Calculated results with some random noise added

| Formula | Space group | System | Theory | Remark | Result |
|---|---|---|---|---|---|
| m-ZrO2 | - | Ga_Zr-Sr_Zr pair | approximate HSE06 | the host may rearrange around Ga_Zr–Sr_Zr(0); the host may rearrange around Sr_Zr(0) | neutral complex dissociation energy 1.49 eV |
| monoclinic HfO2 | - | Si-on-Hf substitution adjacent to the W_Hf substitutional defect | approximate HSE06 | - | charge-neutral pair binding energy -0.36 eV |
| β-Ga2O3 | - | Li on the Ga sublattice in the first coordination shell of Hf on the Ga sublattice | approximate HSE06 | - | E(+2/+1) − E_VBM 0.79 eV |
| zinc-blende GaAs | - | Cu on Ga's site next to Mg on Ga's site | approximate HSE06 | - | binding energy (positive if they attract) (between neutral defects) -0.33 eV |
| wurtzite AlN | P63mc | first-neighbour pair formed by substitutional O on the N site and a single Ti atom replacing Al | approximate HSE06 | - | binding energy (positive if they attract) (O_N(+1) + Ti_Al(-1) → O_N–Ti_Al(0)) 1.2 eV |
| HfZrO4 | Pc | Si_Hf substitution paired with an extra, interstitial oxygen atom, an ordered alloy | approximate HSE06 | - | binding energy (positive if they attract) (Si_Hf(0) + O_i(0) → Si_Hf–O_i(0)) 0.64 eV |
| silicon | - | Ge_Si-N_Si complex | approximate HSE06 | - | binding energy (positive if they attract) (Ge_Si(0) + N_Si(+1) → Ge_Si–N_Si(+1)) -0.34 eV |
| wurtzite GaN | - | interstitial Ni carrying total charge 0 | approximate r2SCAN | - | kinetic barrier to long-range diffusion (within the (0 0 1) plane) 0.49 eV |
| alpha-Al2O3 | - | N at a site normally held by O and one Cu atom in an interstitial position on neighbouring sites | approximate HSE06 | - | defect-pair binding energy for N_O(0) + Cu_i(+1) → N_O–Cu_i(+1) 1.79 eV |
| α-quartz SiO2 | - | C_O-Zr_Si pair | approximate HSE06 | C_O–Zr_Si(+3) has rearranged away from the named sites; C_O–Zr_Si(+3) may not be converged; C_O–Zr_Si(+2) may not be converged | +3/+2 charge-state transition energy above the VBM 1.08 eV |
| hexagonal La2O3 | P-3m1 | N on O's site | approximate HSE06 | the host may rearrange around N_O(+2) | (+2/0) level measured from the valence band maximum 1.45 eV |
| cubic BN | - | V_N-H_i pair | approximate HSE06 | v_N–H_i can rearrange into a lower defect; v_N can rearrange into a lower defect | binding energy, neutral complex from neutral partners 5.17 eV |
| beta-Si3N4 | P63/m | B on Si's site next to C on Si's site | approximate HSE06 | some electrons of B_Si–C_Si(-4) may be the host's own; B_Si–C_Si(-4) may not be converged | -3/-4 charge-state transition energy above the VBM 5.3 eV |
| SiC | P63mc | migration of interstitial O, 4H, charge 0 | approximate r2SCAN | - | kinetic barrier to long-range diffusion (within the (0 0 1) plane) 3.18 eV |
| MoS2 | P63/mmc | Ga interstitial, q = +1, bulk 2H | approximate r2SCAN | r2SCAN's barrier changed by -0.12 eV from the smaller supercell to the larger, so it may not be converged in the cell's size | migration barrier (within the (0 0 1) plane) 1.25 eV |
| ZB InP | - | complex of substitutional beryllium on the indium sublattice and phosphorus replacing an indium atom | approximate HSE06 | - | ε(+1/0) − E_V 0.75 eV |